cubic Br6K2LiSc in Fm-3m; ML-r2SCAN+rVV10; valence-band hole effective mass: 1.33 m_e